ML estimates (not calculations).

| Crystal | Symmetry | System | Functional | Remark | Result |
|---|---|---|---|---|---|
| YNiRhIn | F$\bar{4}$3m | - | ML-r2SCAN | - | states at the Fermi level 0.8 per eV per atom |
| Fe2ZnSc | P4/mmm | - | ML-r2SCAN | - | transverse sound speed 2.5 km/s |
| Cd$_4$Al$_6$O$_{12}$Se | I$\bar{4}$3m | at 300 K | ML-r2SCAN | - | median lifetime (heat carriers) 46 ps |
| GaAsP (68.75% P)/MgS heterojunction on Hg$_{0.0625}$Mg$_{0.9375}$S(110) | - | - | ML-HSE06 with spin–orbit coupling | - | estimated second layer's gap 4.6 eV |
| Sm$_2$Fe$_4$Co$_{13}$ | R3m | - | ML-r2SCAN | - | interband ε2 (0.5 eV) 96 |
| C$_6$H$_6$Br$_2$O$_3$ | C2/c | - | ML-r2SCAN+rVV10 shifted to the HSE06 gap | - | refractive index at long wavelengths 1.8 |
| Y$_2$Pd$_6$Sn | P$\bar{3}$m1 | - | ML-r2SCAN | probably metallic, and in good metals electrons carry most of the heat | minimum lattice thermal conductivity 0.58 W/(m K) |
| FrK2LiCl4 | Cmcm | - | ML-r2SCAN+rVV10 | - | estimated least direct gap 5.5 eV |
| ordered Ba$_4$Zr$_{0.5}$Ti$_{0.5}$As$_4$ | P$\bar{6}$m2 | - | ML-r2SCAN+rVV10 shifted to the HSE06 gap | - | refractive index at 589 nm (across c) 3.5 |
| ordered Ge$_{0.5}$Si$_{0.5}$O$_2$ | P3$_1$21 | carbon-on-oxygen substitution | ML-HSE06 | further charges may be stable | transition level below conduction band (0/-1) 1.9 eV |
| Hf$_4$Mg$_{15}$In$_2$CoW$_2$ | P4mm | - | ML-r2SCAN | - | elastic constant (C66) 47 GPa |
| LaMg$_6$Nb$_2$Al$_3$ | P4/nmm | - | ML-r2SCAN | - | lowest plasmon 13 eV |
| Rh$_3$Zn$_2$Ge | Cmmm | - | ML-r2SCAN | - | hydrostatic bulk modulus 207 GPa |
| Zn2Ge2As3P | C2 | - | ML-r2SCAN | - | largest thickness coupling k2 0.1 % |
| Ni$_5$Pt$_3$ | P4/mmm | - | ML-r2SCAN | - | largest atomic moment 0.9 μB |
| Mg$_3$ZrTaB | P$\bar{6}$ | - | ML-r2SCAN | - | Debye temperature 376 K |